Estimates, from a fitted model

# ML-estimated formation enthalpy [eV/atom]; ML-estimated average atomic volume [Å³ per atom]
U5Si3 -0.38 20.7
Am2Te3 [Ia-3] -1.5 32.7
ThHg -0.38 27.1
PuPd2 -0.77 18.59
HfThO4 -4.1 13.34
Co10Te2U -0.13 13.70
Na4O5Pu -2.3 13.09
Eu2U5O18 -3.4 14.96